Machine-learning estimates, not calculations

ML-predicted r2SCAN+rVV10 predicts that Fd-3m ScNi2(111) on Pnnm CaBr2(110) (remark: this method failed a lab check: work of separation) has an ideal work of separation of 0.73 J m⁻². ML-predicted r2SCAN+rVV10 predicts that the LaOF (100)/As2S3 (010) interface has an ideal work of separation of 0.69 J m⁻². ML-predicted r2SCAN+rVV10 predicts that the ThTe (111)/Li2AgSb (110) interface (remark: this method failed a lab check: work of separation) has an ideal work of separation of 1.37 J m⁻². ML-predicted r2SCAN+rVV10 predicts that the WC (11-20)/LaYO3 (110) interface (remark: this method failed a lab check: work of separation) has an ideal work of separation of 1.92 J m⁻². ML-predicted r2SCAN+rVV10 predicts that the Ta2C (0001)/NdGaO3 (110) interface (remark: this method failed a lab check: work of separation) has an ideal work of separation of 2.55 J m⁻². ML-predicted r2SCAN+rVV10 gives the TmIn3 (100)/Ag (100) interface an ideal work of separation of 1.96 J m⁻². ML-predicted r2SCAN+rVV10 gives P-6m2 WN(10-10) on I4/m Ti4O5(100) an ideal work of separation of 2.52 J m⁻². ML-predicted r2SCAN+rVV10 gives the Rh2S3 (100)/Sr2In2O5 (100) interface an ideal work of separation of 1.6 J m⁻².